Surrogate-model predictions

{"formula": "α-Al2O3", "sg": "R-3c", "case": "Ti on Al's site next to interstitial Mn", "xc": "surrogate HSE06 hybrid DFT", "remark": "shallow levels aren't counted", "transition level below conduction band (0/-1) [eV]": 1.83}
{"formula": "BN", "sg": "F-43m", "case": "Al on B's site next to W on B's site", "xc": "surrogate HSE06 hybrid DFT", "remark": "shallow levels aren't counted", "transition level below conduction band (+3/+2) [eV]": 4.25}
{"formula": "CaF2", "sg": "Fm-3m, cubic", "case": "Ga substituting for Ca complexed with Mg substituting for Ca (GaCa–MgCa)", "xc": "ML-estimated HSE06 hybrid DFT", "remark": "shallow levels aren't counted", "transition level below conduction band (+2/+1) [eV]": 8.79}
{"formula": "4H-CSi", "case": "Ge substituting for Si complexed with Zn substituting for Si (GeSi–ZnSi)", "xc": "estimated HSE06 hybrid DFT", "remark": "shallow levels aren't counted", "transition level below conduction band (0/-1) [eV]": 2.71}
{"formula": "α-quartz GeO2", "case": "Fe substituting for Ge complexed with a Na interstitial defect (Fe_Ge–Na_i)", "xc": "surrogate HSE06 hybrid DFT", "remark": "shallow levels aren't counted", "transition level below conduction band (+2/+1) [eV]": 5.03}
{"formula": "monoclinic HfO2", "case": "Li substituting for Hf complexed with Sr substituting for Hf (LiHf–SrHf)", "xc": "ML-HSE06 hybrid DFT", "remark": "shallow levels aren't counted", "transition level below conduction band (0/-1) [eV]": 4.7}
{"formula": "ordered Hf0.5Zr0.5O2", "sg": "Pc, monoclinic", "case": "Na substituting for Hf complexed with W substituting for Hf (NaHf–WHf), an ordered alloy", "xc": "surrogate HSE06 hybrid DFT", "remark": "shallow levels aren't counted", "transition level below conduction band (+1/-1) [eV]": 4.37}